# Properties predicted by machine learning for known or invented materials

Calculations on BiCd16Al15O16N16 (Cm) with ML-DFT-r2SCAN yield an electronic part of the relative permittivity at the r²SCAN level of 5.02.
Calculations on InAlAs2(110) covered by Os with ML-DFT-r2SCAN yield an energy per unit interface area of 1.79 J/m².
Calculations on SiGeP2O8F2 (Pnma) with ML-DFT-HSE06 yield an electronic contribution to the dielectric constant of 2.49.
Calculations on Y3ZrSi4Ge6 (P-6) with ML-DFT-r2SCAN yield a shear elastic modulus of 63 GPa.
Calculations on c-BN(001) covered by RhTe with ML-r2SCAN with HSE06 band edges (remark: this method failed a lab check) yield a barrier height ΦBn of 3.53 eV.
Calculations on the SiO2/Cu3Ti interface with ML-DFT-r2SCAN (remark: a learned potential made the glass; this method failed a lab check) yield an effective work function of 4.04 eV.
Calculations on P on Ge's site in Ge (P63/mmc) with ML-DD-RSH-CAM (remark: further charges may be stable) yield a (0/-) thermodynamic transition level above the valence band edge of 0.68 eV.
With ML-DFT-r2SCAN, we obtain for Tl3Sn on amorphous ZrO2 with 2 O/nm² between them (remark: a learned potential made the glass; this method failed a lab check) an effective work function of 4.46 eV.
With ML-DFT-r2SCAN, we obtain for Ca9Np3P6H9N14 (C2/m) a hole effective mass of 9.2 m_e.
With an ML model of a dielectric-dependent hybrid + spin-orbit coupling, we obtain for the interface of Sr0.5Ca0.5TiO3 with SrHfO3, strained to SrTiO3 (001) (remark: this method failed a lab check) a valence band offset ΔEv (positive if lower in SrHfO3) of 0.67 eV.
Calculations on a dilute P dopant in fcc Al with ML-DFT-r2SCAN yield an enthalpy of solution from the pure element of 0.69 eV.
With ML-r2SCAN+rVV10, we obtain for bilayer NbTeS (remark: this method failed a lab check) a work of separation W_sep of 0.378 J/m².
Calculations on LiMgMoF6 (P-31c) with ML-DFT-r2SCAN yield a hole effective mass of 24.1 m_e.
Calculations on the (0001) HfTe2 surface (P-3m1) with ML-r2SCAN+D4 yield an E_vac − EF of 4.84 eV.
With ML-r2SCAN+rVV10, we obtain for Ac and Li on each other's sites in Li2AcInSe4 (P3121) (charge: 0) a close anti-site pair energy of 2.09 eV.
With ML-DFT-r2SCAN, we obtain for GdNi2Sn2 (P4/nmm) an estimated energy gap of 0.00 eV.